Properties predicted by machine learning (not simulated directly):

ML-r2SCAN meta-GGA predicts that monoclinic ScNaRbF5 (space group #15) has an E_coh with spin-orbit coupling of 4.92 eV/atom. ML-r2SCAN meta-GGA predicts that Zn2CuPt9 (space group P4/mmm) has an E_coh with spin-orbit coupling of 4.70 eV/atom. ML-r2SCAN meta-GGA gives hexagonal Ga3Ir2Zr (space group #191) an E_coh with spin-orbit coupling of 5.04 eV/atom. ML-r2SCAN meta-GGA gives orthorhombic BaPF (space group #17) an E_coh with spin-orbit coupling of 4.71 eV/atom.